Neural-network predictions for possibly hypothetical materials (not calculations).

amorphous Ge37Sb8Se43Te12
functional: ML-r²SCAN+rVV10
remark: a learned potential made the glass
dens.: 4.94 g/cm^3

glassy As41Ge13Te46
functional: ML-r²SCAN+rVV10
remark: a learned potential made the glass
dens.: 5.22 g/cm^3